Learned estimates of DFT results for materials that may not exist (not calculations).

According to an ML model of the study of adsorption in HSE06 (starting from r2SCAN's structures), a (110) slab of Mn<sub>3</sub>Co<sub>2</sub>RuAs<sub>3</sub> (manganese cobalt ruthenium arsenide) [Fmm2] has an adsorption energy E<sub>ads</sub> of CO calculated with the HSE06 hybrid functional of -1.8 eV.

According to ML-RPBE, the (310) surface of Hf4NbN5 [I4/m] has a RPBE-calculated nitrogen adsorption energy ΔE_N* of -0.1 eV.